Estimates from a network trained on simulations (not simulated directly)

Calculations on the Fe3Gd4O12 (20-3) surface (space group P-1, #2) with ML-RPBE yield an adsorption energy of CH3 by RPBE of 0.0 eV.
Calculations on the (010) surface of Mo3Co4Si5 (space group Pmm2) with ML-DFT-r2SCAN yield an adsorption energy of H by r2SCAN of -0.7 eV.
Calculations on the Mn3Si4 (110) surface (space group I4/mmm, #139) with an ML model of the study of adsorption in HSE06+D4 (starting from r²SCAN's structures) yield an adsorption energy of F by HSE06+D4 of -0.8 eV.
Calculations on the Al3LiMg2Te7 (21-1) surface (space group C2, #5) with ML-RPBE yield an adsorption energy of CO by RPBE of -0.4 eV.